Properties predicted by machine learning for possibly hypothetical materials (not simulated directly):

When amorphous SiO2/HfO2 with a mixed-oxide dipole layer (75% Na, 25% V) is calculated with ML-DFT-r2SCAN (remark: a learned potential made the glass; this method failed a lab check; the HfO2 is largely crystalline), the threshold shift is -1.340 V.